Machine-learning estimates, not calculations

* TiGe2(010) [Fddd] on K2O(111) [Fm-3m]: ML-r2SCAN+rVV10 (remark: this method failed a lab check: work of separation) interfacial work of separation 0.5 J/m^2
* P4/nmm InBi(001) on F-43m BAs(100): ML-r2SCAN+rVV10 (remark: this method failed a lab check: work of separation) interfacial work of separation 0.9 J/m^2
* Sr2Nb5O9(001) [P4/mmm] on Ba2ZnO3(001) [C2/c]: ML-r2SCAN+rVV10 (remark: this method failed a lab check: work of separation) interfacial work of separation 1.4 J/m^2
* P-3m1 Sc2C(0001) on P4mm BaTiO3(210): ML-r2SCAN+rVV10 (remark: this method failed a lab check: work of separation) interfacial work of separation 2.6 J/m^2
* Ar(100) [Fm-3m] on Hf2N2S(01-11) [P-3m1]: ML-r2SCAN+rVV10 interfacial work of separation 0.2 J/m^2
* W(110)/KCl(110) (rock salt structure): ML-r2SCAN+rVV10 (remark: this method failed a lab check: a work of adhesion's change between two substrates) interfacial work of separation 0.6 J/m^2
* Pm-3m Ni3Ge(110) on C2/m SrBi2O4(100): ML-r2SCAN+rVV10 (remark: this method failed a lab check: work of separation) interfacial work of separation 1.5 J/m^2
* ScSb(100) [Fm-3m] on BaS(100) [Fm-3m]: ML-r2SCAN+rVV10 (remark: this method failed a lab check: work of separation) interfacial work of separation 0.5 J/m^2
* CuCl(100) [F-43m] on SiS2(010) [Ibam]: ML-r2SCAN+rVV10 interfacial work of separation 0.4 J/m^2
* Hf3Si2(110) [P4/mbm] on Nb3B4(101) [Immm]: ML-r2SCAN+rVV10 interfacial work of separation 4.7 J/m^2
* NbGe2(10-10) [P6222] on Ta2N(10-10) [P-31m]: ML-r2SCAN+rVV10 interfacial work of separation 3.7 J/m^2
* P63/mmc PtSb(10-11) on Pm-3m HoRh(110): ML-r2SCAN+rVV10 interfacial work of separation 2.7 J/m^2
* Ru(10-10) [P63/mmc] on TiAl(110) [P4/mmm]: ML-r2SCAN+rVV10 interfacial work of separation 5.1 J/m^2
* Y(0001) on C-ended WC(0001) (tungsten carbide structure): ML-r2SCAN+rVV10 (remark: this method has passed no lab check, and failed one on pairs that react) interfacial work of separation 6.2 J/m^2
* Pm-3m MgAg(100) on I4/mmm Rb2CaH4(001): ML-r2SCAN+rVV10 (remark: this method failed a lab check: work of separation) interfacial work of separation 0.5 J/m^2
* YSi(001) [Cmcm] on Zr3Te(110) [I-4]: ML-r2SCAN+rVV10 interfacial work of separation 3.1 J/m^2
* Ti3AlN(110) [Pm-3m] on Pt(100) [Fm-3m]: ML-r2SCAN+rVV10 interfacial work of separation 6.8 J/m^2
* Ta5N6(0001) [P63/mcm] on PrB6(111) [Pm-3m]: ML-r2SCAN+rVV10 interfacial work of separation 2.2 J/m^2
* Fd-3m LaRu2(110) on P63/mcm Hf5Ge3(10-10): ML-r2SCAN+rVV10 interfacial work of separation 4.9 J/m^2
* P63/mcm Zr5Si3(0001) on P6/mmm TaB2(0001): ML-r2SCAN+rVV10 interfacial work of separation 4.5 J/m^2
* YSi2(11-20) [P6/mmm] on Mo2C(101) [Pbcn]: ML-r2SCAN+rVV10 interfacial work of separation 3.4 J/m^2
* CoSi(100) [P213] on V8N(100) [P42/mnm]: ML-r2SCAN+rVV10 interfacial work of separation 4.9 J/m^2
* Lu(10-11) [P63/mmc] on CoSi2(111) [Fm-3m]: ML-r2SCAN+rVV10 interfacial work of separation 3.9 J/m^2
* W(100) [Pm-3n] on TaSb2(20-1) [C2/m]: ML-r2SCAN+rVV10 interfacial work of separation 3.2 J/m^2
* Li(111) [Im-3m] on YSi2(10-10) [P6/mmm]: ML-r2SCAN+rVV10 interfacial work of separation 2 J/m^2
* BaMoO3(110) [Pm-3m] on YSi2(103) [I41/amd]: ML-r2SCAN+rVV10 interfacial work of separation 1.2 J/m^2
* I41/amd YSi2(001) on Pm-3m CoAl(110): ML-r2SCAN+rVV10 interfacial work of separation 3.3 J/m^2
* CaCd2P2(10-11) [P-3m1] on OsSb2(010) [Pnnm]: ML-r2SCAN+rVV10 interfacial work of separation 0.7 J/m^2
* Ti3Al(10-10) [P63/mmc] on Ru(0001) [P63/mmc]: ML-r2SCAN+rVV10 interfacial work of separation 5.2 J/m^2
* Hf2Ge(112) [I4/mcm] on ErMg(110) [Pm-3m]: ML-r2SCAN+rVV10 interfacial work of separation 2.7 J/m^2
* Zr2Ni(110) [I4/mcm] on Ga2O3(10-11) [R-3c]: ML-r2SCAN+rVV10 (remark: this method failed a lab check: work of separation) interfacial work of separation 4 J/m^2
* Fe(110)/TiO2(001) (brookite structure): ML-r2SCAN+rVV10 (remark: this method failed a lab check: a work of adhesion's change between two substrates) interfacial work of separation 2 J/m^2